Within ML-r²SCAN, amorphous In–Sb–Se (18 at.% In, 38 at.% Sb and 44 at.% Se) (remark: a learned potential made the glass) is found to have a low-frequency dielectric constant of 34.4.